Machine-learning estimates, not calculations

| compound | space group | case | method | remark | result |
|---|---|---|---|---|---|
| ZrO2 | - | diffusing Ta interstitials in charge state 0, monoclinic | ML-r2SCAN | - | activation energy for migration 2.56 eV |
| zinc-blende AlAs | - | Te_As-N_i pair | ML-estimated HSE06 | - | equilibrium binding energy at mid-gap 0.66 eV |
| MgO | - | interstitial Re in the 0 charge state, rock-salt | ML-predicted r2SCAN | - | migration barrier 0.93 eV |
| SiGe, ordered as zinc blende (the real alloy is random) | - | As on Si's site next to interstitial N | ML-predicted HSE06 | - | Fermi-level-dependent binding energy at the conduction band's bottom 0.54 eV |
| α-Al2O3 | - | Li_Al-N_O complex | ML-predicted HSE06 | shallow levels aren't counted | ε(+4/+3) above the valence band maximum 0.79 eV |
| beta-Si3N4 | - | In substituting for Si paired with the Mn_i defect at nearest-neighbour distance | surrogate HSE06 | shallow levels aren't counted | -1/-2 level relative to the VBM 5.45 eV |
| HfZrO4 | Pc | nearest-neighbor pair of lanthanum replacing a zirconium atom and hafnium replacing a zirconium atom, an ordered alloy | estimated HSE06 | - | binding energy of the pair in charge state +2 0.14 eV |
| rhombohedral LaAlO3 | - | As on La's site next to interstitial Co | surrogate HSE06 | shallow levels aren't counted | thermodynamic -3/-4 level above the valence band 5.05 eV |
| polar orthorhombic HfO2 | - | Cu on Hf's site next to Ta on Hf's site | ML-estimated HSE06 | shallow levels aren't counted | transition level above valence band (-3/-4) 5.6 eV |
| cubic Y2O3 | Ia-3, cubic | substitutional strontium on the yttrium site next to interstitial vanadium | ML-HSE06 | - | complex binding energy (energy released on pairing) for Sr(Y)^{-} + vanadium(i)^{2+} → (Sr(Y)–vanadium(i))^{+} 0.79 eV |
| hexagonal La2O3 | - | C on La's site next to Nb on La's site | surrogate HSE06 | shallow levels aren't counted | ε(-1/-3) referenced to the valence band edge 3.96 eV |
| SiC | - | In(i) in the +1 charge state, 3C | surrogate r2SCAN | - | energy barrier for diffusion (excluding formation) 2.31 eV |